Estimates, from a fitted model

Columns: ML-estimated thermal conductivity [W/m·K]; ML-estimated formation enthalpy [eV per atom]; ML-estimated shear modulus G [GPa]
Si0.16Ge0.84: 16.0 -0.03 54
Sc0.62Yb1.38Si2O7: 3.96 -3.51 69
Tm2CoGe2 (P4/mbm): 2.05 -0.80 60
Sr2MnMg2As2O2: 2.48 -1.86 45
MgSnPAs (I-42d): 4.86 -0.40 26
PPdRh: 19.7 -0.69 65
CeORuSe2: 1.66 -1.70 35
YAgSb: 1.48 -0.77 37
InSiS3 (P-3): 1.57 -0.77 19
Cd0.3Sb0.7: 1.73 -0.02 16
Na2Li2Fe2O5: 3.65 -1.87 38
SnSi7: 21.1 0.00 54
MnSiB6Pt3C6: 15.3 -0.19 110
La4Si3O12: 3.15 -3.65 56
GaSnTe3: 0.74 -0.31 14
GdScCr2O6: 3.37 -3.16 100
In4Ge3Pb3S12: 0.73 -0.57 19
Zn2Ge: 21.4 -0.04 36
NaAl5S6: 3.64 -1.23 25
Nb2PdS6: 13.0 -0.90 25
GdNa3F6 (P2_1/c): 2.22 -3.55 25
YNiN (F-43m): 14.7 -1.15 74
O5Al2Sb6: 5.4 -1.40 34
KBr3O8: 1.45 -0.33 12